Estimates from a network trained on simulations for real and hypothetical materials (not first-principles results)

ML-r2SCAN, quasi-harmonic to first order run on Mg4NiRh (P4/mmm, no. 123) finished: r²SCAN orientation-averaged coefficient of linear thermal expansion at 300 K = 15 10⁻⁶/K
ML-r2SCAN run on HgGa (P6_3/mmc, no. 194) finished: α_V/3 at 300 K = 25 10⁻⁶/K
ML-r2SCAN run on O3-potassium chromite finished: α_V/3 at 300 K = 11 10⁻⁶/K
ML-r2SCAN, quasi-harmonic to first order run on Ba4SrCaF16 (P1, no. 1) finished: r²SCAN orientation-averaged coefficient of linear thermal expansion at 300 K = 23 10⁻⁶/K